ML estimates for known or invented materials (not simulated directly)

ML-r2SCAN+rVV10 gives C₄H₄P₄Cl₂ (#14) an effective hole mass of 3.00 m_e.

ML-r²SCAN predicts that Cu2RhGa3 (P63/mmc) has an intraband plasma frequency of 5.81 eV.